A fitted model's guesses for known or invented materials (not first-principles results):

When RbGd₃F₁₀ (rubidium gadolinium fluoride) (space group P6₃mc) is calculated with ML-r²SCAN, the effective mass of a hole (m*h) is 23.2 m_e.
When intermetallic Ti₆NiSn₂ (space group P6̄2m) is calculated with ML-r²SCAN, the free-carrier plasma frequency is 2.29 eV.
We ran ML-r2SCAN+rVV10 on Nb(110) on NbN(001) (rock salt structure) (remark: this method failed a lab check) and found that its work of separation W_sep is 3.21 J/m².
We ran ML-r2SCAN+U on ZrIn₂SnO₆ (zirconium indium tin oxide) (space group R3̄) and found that its average electron effective mass is 0.53 m_e.
We ran ML-r²SCAN on amorphous Ni₀.₈₈Al₀.₀₆Si₀.₀₆ (remark: a learned potential made the glass) and found that its mass density is 8.36 g/cm³.
When the cubic ZnS (110)/tetragonal CuGaTe₂ (110) heterointerface is calculated with ML-r2SCAN+rVV10 with HSE06 band edges, the valence band step from CuGaTe₂ to ZnS is -1.64 eV.
When Hf5Ge3 on SiGe(110) is calculated with ML-r2SCAN with HSE06 band edges (remark: this method failed a lab check), the electron Schottky barrier is 0.58 eV.
When a dilute substitutional O atom in C (space group P6₃/mmc) is calculated with ML-r2SCAN+rVV10, the solution energy relative to the elemental solute is 3.23 eV.
We ran ML-GW (G0W0 from r2SCAN) on Mg2Al3Zn6Fe3Se14 (space group Pmm2) and found that its estimated band gap is 0.97 eV.
We ran ML-r2SCAN+U on the (0001) surface of CaZnVF₆ (calcium zinc vanadium fluoride) (space group P3̄1c) (from the bulk band edges) and found that its ionization energy is 4.59 eV.
When the (10-10) surface of MgSb (space group P63/mmc) is calculated with ML-RPBE, the O adsorption energy (RPBE) is -0.25 eV.
When Ga vacancy in GaInN2 (space group R3m) is calculated with ML-r2SCAN+rVV10 with HSE06 band edges (remark: further charges may be stable), the acceptor ionization energy (0/-1) is 1.15 eV.
We ran ML-HSE06 with spin–orbit coupling on the GaAs₀.₄₃₇₅P₀.₅Sb₀.₀₆₂₅/MgS heterojunction grown on GaAs(110) (remark: this method failed a lab check) and found that its valence band step from MgS to GaAs₀.₄₃₇₅P₀.₅Sb₀.₀₆₂₅ is 2.49 eV.
We ran ML-r2SCAN+U on a neutral O vacancy defect in ZnMnW₂O₆ (zinc manganese tungsten oxide) (space group R3) (at the O-rich extreme) and found that its formation energy E_f is 4.96 eV.
We ran ML-r2SCAN with HSE06 band edges on Ta5B6 on CdS(000-1) (remark: this method failed a lab check) and found that its electron Schottky barrier is 0.42 eV.
When C₉H₁₀ClNO (space group P1̄) is calculated with ML-r2SCAN+rVV10, the effective mass of a hole (m*h) is 7.7 m_e.